Estimates for ideal, clean interfaces

Task: estimate the ML-predicted r²SCAN+rVV10 result for the Zr3AlN (001) (Cmcm)/rhodium (100) (Fm-3m) interface.
Answer: ideal work of separation 5.13 J/m^2